Machine-learning estimates, not calculations

When the CuAu3(110)/CuAu(101) interface is calculated with surrogate r2SCAN+rVV10, the work of interfacial separation is 2.39 J m-2.
When the Cu2SiS3(010)/SnSe(100) [Pnma] interface is calculated with surrogate r2SCAN+rVV10, the work of interfacial separation is 0.28 J m-2.
When the BaNiO3(10-10)/SiC(110) [F-43m] interface is calculated with surrogate r2SCAN+rVV10, the work of interfacial separation is 0.45 J m-2.
When the Y6WO12(01-12)/AgScO2(01-12) interface is calculated with surrogate r2SCAN+rVV10, the work of interfacial separation is 1.37 J m-2.
We ran surrogate r2SCAN+rVV10 on the YPd3(110)/CuAu3(100) interface and found that its work of interfacial separation is 3.2 J m-2.
We ran surrogate r2SCAN+rVV10 on the ScPt(111)/CaMgC2O6(10-14) interface (remark: this method failed a lab check: work of separation) and found that its work of interfacial separation is 1.28 J m-2.
We ran surrogate r2SCAN+rVV10 on the Co(0001)/orthorhombic perovskite-type YAlO3(001) interface (remark: this method failed a lab check: a work of adhesion's change between two substrates) and found that its work of separation (WoS) is 1.56 J m-2.
We ran surrogate r2SCAN+rVV10 on P6/mmm TaB2(0001) on R-3 CaSnF6(01-12) (remark: this method failed a lab check: work of separation) and found that its work of interfacial separation is 2.37 J m-2.